Estimated by a model fitted to DFT

Au(001) deposited on BaO-terminated BaZrO3(001) (cubic perovskite type) by estimated r²SCAN+rVV10 (remark: this method failed a lab check: a work of adhesion's change between two substrates) → W_sep 0.85 J m⁻²
cubic CoSi2(110) deposited on trigonal CaCd2P2(0001) by estimated r²SCAN+rVV10 (remark: this method failed a lab check: work of separation) → W_sep 1.32 J m⁻²
cubic NdHg(111) deposited on hexagonal NbSe2(0001) by estimated r²SCAN+rVV10 → W_sep 1.91 J m⁻²
Fm-3m SrF2(110) on Pnma SrZrO3(001) by estimated r²SCAN+rVV10 → W_sep 0.93 J m⁻²
monoclinic HfZrO4(001) [ferroelectric hafnia (100)] deposited on orthorhombic NdBO3(101) by estimated r²SCAN+rVV10 → W_sep 1.65 J m⁻²
Cmcm Pd3S(110) on Pbcn W2C(101) by estimated r²SCAN+rVV10 → W_sep 4.02 J m⁻²
Cmcm ScGe2(010) on Pm-3m PrHg(111) by estimated r²SCAN+rVV10 → W_sep 2.34 J m⁻²
orthorhombic Nb2B3(010) deposited on cubic MnS(100) by estimated r²SCAN+rVV10 (remark: this method failed a lab check: work of separation) → W_sep 2.1 J m⁻²
cubic HfN(100) deposited on monoclinic Ta2Se3(10-1) by estimated r²SCAN+rVV10 → W_sep 1.42 J m⁻²
I4/mcm Co2B(110) on P63/mmc Mg(0001) by estimated r²SCAN+rVV10 → W_sep 2.94 J m⁻²
tetragonal CuAl2(110) deposited on SnSe(100) [Pnma] by estimated r²SCAN+rVV10 (remark: this method failed a lab check: work of separation) → W_sep 1.02 J m⁻²
orthorhombic TiGe2(010) deposited on orthorhombic TaB(001) by estimated r²SCAN+rVV10 → W_sep 3.53 J m⁻²
rhombohedral PtCoO2(01-12) deposited on cubic Al(110) by estimated r²SCAN+rVV10 → W_sep 2.79 J m⁻²
R-3m PdCoO2(01-12) on Pm-3m LaCd(111) by estimated r²SCAN+rVV10 → W_sep 2.84 J m⁻²
cubic SrN2O6(100) deposited on cubic Cu3TaS4(100) by estimated r²SCAN+rVV10 → W_sep 0.43 J m⁻²
R-3c LaAlO3(10-14) on F-43m BP(110) by estimated r²SCAN+rVV10 → W_sep 1.98 J m⁻²
tetragonal FePt(001) deposited on cubic KH(110) by estimated r²SCAN+rVV10 (remark: this method failed a lab check: work of separation) → W_sep 1.2 J m⁻²
cubic Ti3InN(111) deposited on orthorhombic BiTaO4(010) by estimated r²SCAN+rVV10 (remark: this method failed a lab check: work of separation) → W_sep 2.1 J m⁻²
tetragonal TiSb2(110) deposited on hexagonal Dy(0001) by estimated r²SCAN+rVV10 → W_sep 2.49 J m⁻²
trigonal Ti3O(10-11) deposited on trigonal CaMg2As2(10-11) by estimated r²SCAN+rVV10 (remark: this method failed a lab check: work of separation) → W_sep 1.77 J m⁻²
Fm-3m Au(100) on Fm-3m Pd(110) by estimated r²SCAN+rVV10 → W_sep 2.99 J m⁻²
cubic HfIr3(100) deposited on orthorhombic Pd3Te2(010) by estimated r²SCAN+rVV10 → W_sep 3.63 J m⁻²
cubic Cu(111) deposited on cubic Mo(110) by estimated r²SCAN+rVV10 → W_sep 4.15 J m⁻²
Pnma HfSi(001) on P4/mbm Hf3Ge2(100) by estimated r²SCAN+rVV10 → W_sep 4.67 J m⁻²